Machine-learning estimates for possibly hypothetical materials (not calculations).

trigonal Sr₂Ni₆In (space group P-3m1, trigonal) by ML-DFT (r2SCAN) → formation energy 0.00 eV per atom